Machine-learning estimates, not calculations

formula, theory, remark, result
orthorhombic lanthanum chromite (001) with a perovskite yttrium scandate (001) overlayer, ML-predicted r²SCAN+rVV10, -, separation work 3.17 J m⁻²
P4/mmm MnPt(110) on P-3m1 Zr5Te6(10-10), ML-predicted r²SCAN+rVV10, -, separation work 2 J m⁻²
Pm-3m PrHg(111) on 4H SiC(0001)B, ML-predicted r²SCAN+rVV10, this method failed a lab check: work of separation, separation work 3.36 J m⁻²
P-31m Ta2N(10-10) on Fm-3m CoSi2(110), ML-predicted r²SCAN+rVV10, -, separation work 3.58 J m⁻²
nickel(111) bonded to rock salt-type strontium oxide (001), ML-predicted r²SCAN+rVV10, this method failed a lab check: a work of adhesion's change between two substrates, ideal work of separation (W_sep) 1.13 J m⁻²
P63/m Nb3S4(11-20) on P63/mmc Re(10-10), ML-predicted r²SCAN+rVV10, -, separation work 2.5 J m⁻²
cubic cesium hexafluorogermanate (110) with a tetragonal potassium azide (001) overlayer, ML-predicted r²SCAN+rVV10, -, separation work 0.27 J m⁻²
hexagonal YCu₅(10-10) with a hexagonal titanium diboride (10-12) overlayer, ML-predicted r²SCAN+rVV10, -, separation work 3.19 J m⁻²
I41/a CaWO4(001) on P21/m ZrS3(001), ML-predicted r²SCAN+rVV10, -, separation work 0.25 J m⁻²
P63/mmc Mg(0001) on Fd-3m Si(100), ML-predicted r²SCAN+rVV10, this method failed a lab check: work of separation, separation work 1.86 J m⁻²
P4/mmm TiAl(001) on I-42d ZnSnAs2(110), ML-predicted r²SCAN+rVV10, this method failed a lab check: work of separation, separation work 3.17 J m⁻²
Pnma Nb2C(201) on Pm-3m SrMg(111), ML-predicted r²SCAN+rVV10, -, separation work 2.59 J m⁻²
rhombohedral barium hexafluorostannate (01-12) with a fcc copper(100) overlayer, ML-predicted r²SCAN+rVV10, this method failed a lab check: work of separation, separation work 0.48 J m⁻²
fcc copper(111) with a cubic LaZn(100) overlayer, ML-predicted r²SCAN+rVV10, -, separation work 2.7 J m⁻²
CsCl-type TbZn(100) with a hexagonal chromium aluminum carbide (10-10) overlayer, ML-predicted r²SCAN+rVV10, -, separation work 2.87 J m⁻²
cubic aluminum arsenide (110) with a cubic HfRu(111) overlayer, ML-predicted r²SCAN+rVV10, this method failed a lab check: work of separation, separation work 2.98 J m⁻²
orthorhombic Y₃GaO₆(110) with a cubic LaNi₂(110) overlayer, ML-predicted r²SCAN+rVV10, this method failed a lab check: work of separation, separation work 1.79 J m⁻²
Al(111) on ZrSi2(001) (C49 structure), ML-predicted r²SCAN+rVV10, "this method has passed no lab check, and failed one on pairs that react", ideal work of separation (W_sep) 2.15 J m⁻²
Cu₃Au(111) bonded to rhombohedral MoB2-type molybdenum diboride (01−12), ML-predicted r²SCAN+rVV10, "this method has passed no lab check, and failed one on pairs that react", ideal work of separation (W_sep) 3.15 J m⁻²
cubic sodium fluoride (100) with a tetragonal potassium uranate (001) overlayer, ML-predicted r²SCAN+rVV10, -, separation work 0.29 J m⁻²
Heusler Co₂FeSi(100) with a hexagonal PtSn(10-10) overlayer, ML-predicted r²SCAN+rVV10, -, separation work 2.46 J m⁻²
P63/mmc Mg(10-11) on C2/m TiO(001), ML-predicted r²SCAN+rVV10, -, separation work 1.66 J m⁻²
cubic silver chloride (110) with a monoclinic niobium diarsenide (001) overlayer, ML-predicted r²SCAN+rVV10, this method failed a lab check: work of separation, separation work 1.47 J m⁻²
corundum-type Mg₄Nb₂O₉(0001) with a hexagonal nickel arsenide (10-10) overlayer, ML-predicted r²SCAN+rVV10, this method failed a lab check: work of separation, separation work 0.48 J m⁻²